Estimated by a model fitted to DFT

W (Im-3m), W-site As with an adjacent W vacancy, bcc
functional: surrogate r2SCAN
diffusion barrier: 2.09 eV

SiC (F-43m), vacancy-mediated S_C (V_C partner) in charge state -2, 3C
functional: ML-HSE06
migration barrier: 4.23 eV

bixbyite Y2O3, Ta on Y's site next to Te on O's site
functional: estimated HSE06
remark: shallow levels aren't counted
location of ε(+1/0) above the valence band edge: 4.57 eV

Si, hydrogen at an interstitial site complexed with vanadium at an interstitial site
functional: ML-predicted HSE06 hybrid DFT
E_bind (> 0 is attractive) for H_i^{-} + vanadium_i^{+} → (H_i–vanadium_i)^{0}: 1.86 eV

InGaZnO4 (P2/m), Ag_Zn-S_O complex, an ordered alloy
functional: ML-estimated HSE06
energy released by the reaction Ag_Zn(+1) + S_O(+2) → Ag_Zn–S_O(+3): 2.07 eV

θ-Al2O3, one Ga atom in place of a host Al atom next to a single Cr interstitial
functional: ML-estimated HSE06
binding energy for all-neutral constituents: 0.26 eV

TiSi2 (Fddd), vacancy-mediated Ca diffusion, C54, on Ti's site, paired with a vacancy of Ti
functional: estimated r2SCAN
hopping barrier for long-range diffusion: 3.71 eV

β-Ga2O3 (C2/m), one O atom in place of a host Ga atom and a vacant Ga site on neighbouring sites
functional: ML-HSE06
remark: shallow levels aren't counted
ε(+1/0) referenced to the valence band edge: 1.26 eV